Estimates for ideal, clean interfaces

- cubic BeSe(110)/orthorhombic Ba2ZnSb2(110): ML-r2SCAN+rVV10 work of interfacial separation 0.4 J m⁻²
- cubic La(111)/orthorhombic Cr3C2(001): ML-r2SCAN+rVV10 work of interfacial separation 3.1 J m⁻²
- monoclinic LuNbO4(010)/cubic Sc4C3(100): ML-r2SCAN+rVV10 work of interfacial separation 1.8 J m⁻²
- Ce(111) bonded to Sn-terminated Zr2SnC(0001): ML-r2SCAN+rVV10 (remark: this method has passed no lab check, and failed one on pairs that react) work of separation (WoS) 2.8 J m⁻²
- orthorhombic PtGe2(010)/hexagonal Ti(0001): ML-r2SCAN+rVV10 work of interfacial separation 3.5 J m⁻²
- SiO2(001) [P4_32_12]/trigonal Rb2PtC2(10-10): ML-r2SCAN+rVV10 work of interfacial separation 0.9 J m⁻²
- cubic LaCd(110)/cubic Co2FeAl(110): ML-r2SCAN+rVV10 work of interfacial separation 3.1 J m⁻²
- orthorhombic CaAg(010)/hexagonal Ba4Ta2O9(0001): ML-r2SCAN+rVV10 (remark: this method failed a lab check: work of separation) work of interfacial separation 0.8 J m⁻²